Estimated by a model fitted to DFT

Calculations on a Ti3Al (0001)/FeRh (110) junction with surrogate r2SCAN+rVV10 yield a work of separation of 4.15 J/m².
Calculations on a LaGa2 (10-11)/cubic ZrO2 (110) junction with surrogate r2SCAN+rVV10 (remark: this method failed a lab check: work of separation) yield a work of separation of 1.22 J/m².
With surrogate r2SCAN+rVV10, we obtain for a Ca (111) coating on Ta2Si (112) (remark: this method has passed no lab check, and failed one on pairs that react) a work of separation of 2.31 J/m².
Calculations on an In (101) coating on CaCO3 (10−14) with surrogate r2SCAN+rVV10 (remark: this method failed a lab check: a work of adhesion's change between two substrates) yield a work of separation of 0.4 J/m².
Calculations on a Ba3SnO (100)/Ca (100) junction with surrogate r2SCAN+rVV10 yield a work of separation of 1.24 J/m².
Calculations on a V2B3 (111)/SrSn2As2 (0001) junction with surrogate r2SCAN+rVV10 yield a work of separation of 1.11 J/m².
With surrogate r2SCAN+rVV10, we obtain for a Cs2PtC2 (10-10)/cubic CdS (110) junction a work of separation of 0.36 J/m².
With surrogate r2SCAN+rVV10, we obtain for a ZrTe (10-11)/CeO2 (111) junction (remark: this method failed a lab check: work of separation) a work of separation of 2.31 J/m².
Calculations on CuAu(101) on Li3PO4(010) (lithiophosphate structure) with surrogate r2SCAN+rVV10 (remark: this method failed a lab check: a work of adhesion's change between two substrates) yield a work of separation of 0.59 J/m².
Calculations on Fm-3m Ac(111) on R-3m TlSbTe2(0001) with surrogate r2SCAN+rVV10 (remark: this method failed a lab check: work of separation) yield a work of separation of 1.28 J/m².
With surrogate r2SCAN+rVV10, we obtain for a BaNbO3 (100)/RuAs2 (101) junction (remark: this method failed a lab check: work of separation) a work of separation of 2.17 J/m².
With surrogate r2SCAN+rVV10, we obtain for a hexagonal NbN (10-11)/TiSb2 (110) junction a work of separation of 2.55 J/m².
With surrogate r2SCAN+rVV10, we obtain for Fm-3m SnF3(100) on Cmce Ba2PdF6(100) a work of separation of 1.06 J/m².
With surrogate r2SCAN+rVV10, we obtain for a MnAs (10-11)/RuO2 (101) junction a work of separation of 1.84 J/m².
With surrogate r2SCAN+rVV10, we obtain for a ZrPtGe (101)/Ag3Sn (100) junction a work of separation of 2.11 J/m².
With surrogate r2SCAN+rVV10, we obtain for a Li3As (0001)/CdP2 (100) junction a work of separation of 0.86 J/m².
With surrogate r2SCAN+rVV10, we obtain for Pmmn RuB2(001) on Cmce CoGe2(110) a work of separation of 3.84 J/m².
With surrogate r2SCAN+rVV10, we obtain for a NbRu (111)/BaAgP (0001) junction (remark: this method failed a lab check: work of separation) a work of separation of 2.04 J/m².
Calculations on a LaMg3 (100)/Zr3Al3C5 (0001) junction with surrogate r2SCAN+rVV10 yield a work of separation of 1.94 J/m².
With surrogate r2SCAN+rVV10, we obtain for a Ti2AlC (0001)/RbAlF4 (100) junction (remark: this method failed a lab check: work of separation) a work of separation of 0.97 J/m².
Calculations on a V2AlC (10-10)/Sc2C (0001) junction with surrogate r2SCAN+rVV10 yield a work of separation of 2.18 J/m².
Calculations on a Cu (111)/TiGe2 (001) junction with surrogate r2SCAN+rVV10 yield a work of separation of 2.92 J/m².
Calculations on C2/m TaSb2(001) on P42/nmc ZrO2(100) with surrogate r2SCAN+rVV10 (remark: this method failed a lab check: work of separation) yield a work of separation of 2 J/m².
With surrogate r2SCAN+rVV10, we obtain for I41md NbP(101) on Fm-3m NdSe(100) a work of separation of 2.17 J/m².
Calculations on a NbSe2 (0001)/YI3 (0001) junction with surrogate r2SCAN+rVV10 (remark: this method failed a lab check: work of separation) yield a work of separation of 0.21 J/m².
With surrogate r2SCAN+rVV10, we obtain for P4/mbm V3B2(110) on P63/mmc TaS2(0001) a work of separation of 3.19 J/m².
Calculations on a VRh3 (110)/HgPo (110) junction with surrogate r2SCAN+rVV10 yield a work of separation of 2.88 J/m².
With surrogate r2SCAN+rVV10, we obtain for a TiTc (111)/Fe2O3 (0001) junction (remark: this method failed a lab check: work of separation) a work of separation of 3.41 J/m².
With surrogate r2SCAN+rVV10, we obtain for a Ba2BiSbO6 (10-14)/CdSnAs2 (110) junction a work of separation of 0.67 J/m².
Calculations on a WC (10-10)/Ba2ZnO3 (001) junction with surrogate r2SCAN+rVV10 (remark: this method failed a lab check: work of separation) yield a work of separation of 1.37 J/m².
Calculations on Pnma NiGe(001) on Pbcm PbO(100) with surrogate r2SCAN+rVV10 (remark: this method failed a lab check: work of separation) yield a work of separation of 0.49 J/m².
With surrogate r2SCAN+rVV10, we obtain for a Hf (10-10)/Zr2Ni (101) junction a work of separation of 3.55 J/m².